Estimates for ideal, clean interfaces

We ran surrogate r2SCAN+rVV10 on the ZrN (100) (Fm-3m)/V5Si3 (100) (I4/mcm) interface and found that its work of separation (WoS) is 4.85 J/m².

When P-3m1 ThCu2P2(0001) on Fm-3m PbF2(111) is calculated with surrogate r2SCAN+rVV10, the work of separation (WoS) is 0.82 J/m².

When the AlP (110) (F-43m)/Ba3P2O8 (0001) (R-3m) interface is calculated with surrogate r2SCAN+rVV10, the work of separation (WoS) is 0.39 J/m².

We ran surrogate r2SCAN+rVV10 on the HfRu (110) (Pm-3m)/MnSb (10-10) (P6_3/mmc) interface and found that its work of separation (WoS) is 2.63 J/m².

When the anatase-structured TiO2 (001)/NiAl (110) interface is calculated with surrogate r2SCAN+rVV10 (remark: this method failed a lab check: a work of adhesion's change between two substrates), the interfacial cleavage energy is 1.2 J/m².

We ran surrogate r2SCAN+rVV10 on Ccce AuSn4(001) on P-3m1 Sb2Te(0001) and found that its work of separation (WoS) is 0.5 J/m².

We ran surrogate r2SCAN+rVV10 on the ScGe (001) (Cmcm)/HfO2 (001) (P4_2/nmc) interface (remark: this method failed a lab check: work of separation) and found that its work of separation (WoS) is 1.55 J/m².

We ran surrogate r2SCAN+rVV10 on the YB-terminated YB2 (11−21)/Au (001) interface (remark: this method has passed no lab check, and failed one on pairs that react) and found that its interfacial cleavage energy is 2.71 J/m².

We ran surrogate r2SCAN+rVV10 on the TaMoN (001) (P4/nmm)/ZnGa2O4 (100) (Fd-3m) interface (remark: this method failed a lab check: work of separation) and found that its work of separation (WoS) is 2.57 J/m².

When the Sr (10-10) (P6_3/mmc)/Ti3B4 (001) (Immm) interface is calculated with surrogate r2SCAN+rVV10, the work of separation (WoS) is 1.14 J/m².

When the Nb3Au (110) (Pm-3n)/Re (0001) (P6_3/mmc) interface is calculated with surrogate r2SCAN+rVV10, the work of separation (WoS) is 5.12 J/m².

We ran surrogate r2SCAN+rVV10 on Cmcm ZrSi2(001) on P6/mmm NbAu2(10-10) and found that its work of separation (WoS) is 3.65 J/m².